Estimated by a model fitted to DFT

| Compound | Method | Remark | Ideal work of separation [J/m^2] |
|---|---|---|---|
| Pnma Fe3C(010) on Im-3m Cr(100) | ML-predicted r2SCAN+rVV10 | - | 4 |
| VP (10-10)/IrGe4 (0001) junction | ML-predicted r2SCAN+rVV10 | - | 1.97 |
| R-3m CdCN2(01-12) on Cmcm Ta3N5(110) | ML-predicted r2SCAN+rVV10 | - | 1.25 |
| Ta(110) on YVO4(110) (zircon structure) | ML-predicted r2SCAN+rVV10 | this method failed a lab check: a work of adhesion's change between two substrates | 2.09 |
| ZrSi2 (001)/Ni3N (11-21) junction | ML-predicted r2SCAN+rVV10 | - | 3.64 |
| C2/m TaAs2(10-1) on P4/mmm PdHg(101) | ML-predicted r2SCAN+rVV10 | - | 1.39 |
| TiO (001)/CdP2 (110) junction | ML-predicted r2SCAN+rVV10 | this method failed a lab check: work of separation | 1.57 |
| Ag2BaGeS4 (100)/Ag3AsS4 (010) junction | ML-predicted r2SCAN+rVV10 | - | 0.46 |
| ZrB2 (0001)/hexagonal CuAlO2 (10-10) junction | ML-predicted r2SCAN+rVV10 | this method failed a lab check: work of separation | 2.54 |
| Sr (10-10)/ScAuSn (110) junction | ML-predicted r2SCAN+rVV10 | this method failed a lab check: work of separation | 2.09 |
| SrO (100)/AgYTe2 (001) junction | ML-predicted r2SCAN+rVV10 | - | 0.71 |
| TiGa3 (112)/Rh (110) junction | ML-predicted r2SCAN+rVV10 | - | 4.4 |
| Pmmn Cu3Sn(001) on P21/c LaVO4(010) | ML-predicted r2SCAN+rVV10 | this method failed a lab check: work of separation | 0.49 |
| Mo (110)/WO3 (010) stack | ML-predicted r2SCAN+rVV10 | this method failed a lab check: a work of adhesion's change between two substrates | 1.95 |
| cubic LaAlO3 (110)/CaNb2O6 (010) junction | ML-predicted r2SCAN+rVV10 | - | 1.93 |
| Pm-3m FeRh(110) on I-42d AgAlS2(110) | ML-predicted r2SCAN+rVV10 | this method failed a lab check: work of separation | 1.56 |